Learned estimates of DFT results (not simulated directly)

| formula | space group | system | theory | remark | acceptor level (0/-) above Ev [eV] |
|---|---|---|---|---|---|
| Mg3ZnSe4 (magnesium zinc selenide) | P-43m | Se monovacancy | ML-r2SCAN with HSE06 band edges | further charges may be stable | 3.3 |
| BaPa2N4 (barium protactinium nitride) | Fd-3m | Pa monovacancy | ML-DFT-HSE06 | further charges may be stable | 1.3 |
| Pb3Zr2TiO9 (lead zirconium titanium oxide) | Cm | Pb monovacancy | ML-r2SCAN with HSE06 band edges | further charges may be stable | 0.4 |
| Ge2TeS | R3m | Ge vacancy | ML-r2SCAN+rVV10 with HSE06 band edges | further charges may be stable | 0.0 |
| SrSi7N10 | Pc | substitutional Li impurity at the Sr site | ML-DFT-HSE06 | further charges may be stable | 0.7 |
| PbHgS (lead mercury sulfide) | P21/m | S monovacancy | ML-DFT-HSE06 | further charges may be stable | 0.6 |
| Ba3HfF10 (barium hafnium fluoride) | Cmcm | substitutional K impurity at the Ba site | ML-r2SCAN with HSE06 band edges | further charges may be stable | 2.4 |
| Zn2GeSiSb4 | I-4 | O on Sb's site | ML-DFT-HSE06 | further charges may be stable | 0.1 |
| SrSe (strontium selenide) | Fm-3m | substitutional N impurity at the Se site | ML-DFT-HSE06 | further charges may be stable | 1.5 |
| BeO (beryllium oxide) | P63mc | substitutional Mg impurity at the Be site | ML-r2SCAN with HSE06 band edges | further charges may be stable | 7.7 |
| AgScGeS3 | Pnma | substitutional F impurity at the S site | ML-DFT-HSE06 | further charges may be stable | 1.5 |
| zircon-type hafnium silicate | - | substitutional N impurity at the O site | ML-r2SCAN with HSE06 band edges | further charges may be stable | 2.6 |
| Mg4TiN4 | P-1 | V on Ti's site | ML-r2SCAN with HSE06 band edges | further charges may be stable | 3.0 |
| xenotime erbium phosphate | - | substitutional Mg impurity at the Er site | ML-r2SCAN with HSE06 band edges | further charges may be stable; 4f levels left out | 1.3 |
| MoN2 (molybdenum dinitride) | Fd-3m | substitutional Nb impurity at the Mo site | ML-r2SCAN with HSE06 band edges | further charges may be stable | 0.3 |
| Y2BeTe4 (yttrium beryllium telluride) | Pnma | antisite Be on the Te sublattice | ML-DFT-HSE06 | further charges may be stable | 1.6 |
| Ba3V2O2(PO4)4 | Pnma | substitutional C impurity at the O site | ML-DFT-HSE06 | further charges may be stable | 3.1 |
| GeO2 (germanium dioxide) | Pm | substitutional Ti impurity at the Ge site | ML-DFT-HSE06 | further charges may be stable | 4.2 |
| Cu2ZnSiTe3S | Cm | substitutional P impurity at the Si site | ML-r2SCAN with HSE06 band edges | further charges may be stable | 0.7 |
| Ca5MgTe6 | C2/m | Ta on Mg's site | ML-r2SCAN+rVV10 with HSE06 band edges | further charges may be stable | 2.2 |
| Cu2ZnSiO2S2 | C2 | O monovacancy | ML-DD-RSH-CAM | further charges may be stable | 2.6 |
| TaCuMo2O8 | P-1 | interstitial H | ML-r2SCAN with HSE06 band edges | further charges may be stable | 1.7 |
| Ca2(BO3)Cl | P21/c | substitutional Nd impurity at the Ca site | ML-r2SCAN with HSE06 band edges | further charges may be stable; 4f levels left out | 5.8 |
| MgCdSi2P4 | I-4 | substitutional Li impurity at the Cd site | ML-r2SCAN with HSE06 band edges | further charges may be stable | 0.2 |